Neural-network predictions for real and hypothetical materials (not simulated directly).

Formula  Symmetry  System  Theory  Result
LiAl3P2Te2  P-4m2, no. 115  temperature: 300  ML-r2SCAN  mean κ_lat at 300 K with no phonon–isotope scattering (r2SCAN phonon BTE) 16 W/m·K
Ag2ZnGa2S5  Cm, no. 8  at 300 K  ML-r2SCAN  κ_lat without phonon-isotope scattering 1.8 W/m·K
Rb2BiScTe4  P2/m  temperature: 300  ML-r2SCAN+rVV10  mean κ_lat at 300 K with no phonon–isotope scattering (r2SCAN phonon BTE) 1.3 W/m·K
AgMgInTe3  P212121  at 300 K  ML-r2SCAN+rVV10  κ_lat without phonon-isotope scattering 1.1 W/m·K
Sr2RhO5  P1, no. 1  at 300 K  ML-r2SCAN  κ_lat without phonon-isotope scattering 1.9 W/m·K
SrNa2Se4  Pbcm, no. 57  temperature: 300  ML-r2SCAN  mean κ_lat at 300 K with no phonon–isotope scattering (r2SCAN phonon BTE) 0.9 W/m·K
NiCoAlO4  P-1, no. 2  at 300 K  ML-r2SCAN+U  κ_lat without phonon-isotope scattering 35 W/m·K
Sr2CuUO6  I4/m  at 300 K  ML-r2SCAN  κ_lat without phonon-isotope scattering 2.5 W/m·K
Cs2SnTiTe4  P21/c, no. 14  temperature: 300  ML-r2SCAN+rVV10  mean κ_lat at 300 K with no phonon–isotope scattering (r2SCAN phonon BTE) 0.25 W/m·K
Pb2MgMoO6  Pnma  at 300 K  ML-r2SCAN  κ_lat without phonon-isotope scattering 1.1 W/m·K
Li2GeTe3  Cmc21  at 300 K  ML-r2SCAN+rVV10  κ_lat without phonon-isotope scattering 1.9 W/m·K
Sr3Ca5HgTe8  C2/m  temperature: 300  ML-r2SCAN+rVV10  mean κ_lat at 300 K with no phonon–isotope scattering (r2SCAN phonon BTE) 2.4 W/m·K